These notes report only estimates from a machine-learned model of what the named methods would give, not calculations or measurements. Some random noise has been added.

The surrogate DFT-HSE06 result for the pair binding energy (neutral pair from neutral constituents, energy cost of separating the pair) of the W–Sb complex (W_{Ti}–Sb_{O}) in anatase (titania) is 0.0 eV.
Entry for the Gd5Si3 (relaxed from COD 1533596)/Ge(111) interface with the Li_i defect (remark: an idealized interface): surrogate DFT-r2SCAN energy of segregation (dopant at the optimal interface site minus dopant in the semiconductor) = -0.7 eV.
For As on Al's site next to Y on Al's site in rhombohedral LaAlO3 (R-3c), we find the surrogate DFT-HSE06 binding energy of the complex (neutral pair from neutral constituents, energy cost of separating the pair) to be 0.5 eV.
For an Ag interstitial neighboring Mn replacing Ge in zinc-blende SiGe (an ordered alloy), the binding energy (positive if they attract) (between neutral defects) at the surrogate DFT-HSE06 level of theory is about 2.0 eV.
For a H substitutional on O paired with a Cd substitutional on Hf in monoclinic HfO2, we find the surrogate DFT-HSE06 complex binding energy (energy released on pairing) for neutral defects to be about 1.9 eV.
Surrogate DFT-HSE06 | In on Sn's site next to interstitial Pt in alpha-SnO (P4/nmm) | Eb (neutral pair from neutral constituents, isolated defects minus complex) | 0.6 eV
Our surrogate DFT-HSE06 estimate of the association energy for neutral pair from neutral constituents (isolated defects minus complex) for Re on Ga's site next to interstitial Ti in wurtzite GaN (P63mc) is about 1.3 eV.
For the Rh(111)/MgO(110) junction incorporating an amount of H equivalent to 0.45 ML (remark: this method failed a lab check: a work of adhesion's change between two substrates), the surrogate r2SCAN+rVV10 relaxed work of separation (cost per unit area of detaching the film, with the impurity on the more favourable face) is about 1.8 J/m2.
Based on surrogate DFT-r2SCAN, the work of separation after relaxation for TiN(001) deposited over B at 0.17 monolayer coverage on C-terminated W2C(110) (remark: not checked against measurements) is estimated at 1.6 J/m2.
[surrogate r2SCAN+rVV10] The work of adhesion (energy per area to part the interface into relaxed surfaces, leaving the impurity where the energy is lower) for the Mo(110)/La2SiO5(-101) interface after the addition of O at 0.81 monolayer coverage (remark: this method failed a lab check: a work of adhesion's change between two substrates) is 1.2 J/m2.
For substitutional As at the boundary between Si(001) and a film of amorphous Al0.6Si0.4O1.7 (remark: an idealized interface; a learned potential made the glass), surrogate DFT-r2SCAN gives the dopant segregation energy (positive if the dopant prefers the semiconductor interior to every interface site) as about -0.8 eV.
The surrogate DFT-HSE06 prediction for the pair binding energy (neutral defects, energy released on pairing) of the Au_{Ga}-Cu_{i} associate in zinc-blende GaAs (F-43m) is 1.4 eV.
For one H atom in an interstitial position at the junction of Pd3B (relaxed from COD 1511295) and Si(001) (remark: an idealized interface), surrogate DFT-r2SCAN gives the bulk-to-interface transfer energy (dopant energy at the best interface site minus that in the semiconductor) as -1.1 eV.
